Rough figures, taken from calculations and perturbed at random

wurtzite GaN, O_N substitution beside C substituting for Ga by approximate HSE06 -> CBM-referenced depth of ε(+2/+1) 0.76 eV
Si-I, Si at an interstitial site paired with one Pt atom in place of a host Si atom at nearest-neighbour distance by approximate HSE06 (remark: Pt_Si–Si_i(+1) has rearranged away from the named sites; Pt_Si–Si_i(0) has rearranged away from the named sites) -> ε(+1/0) measured down from the conduction band edge 0.65 eV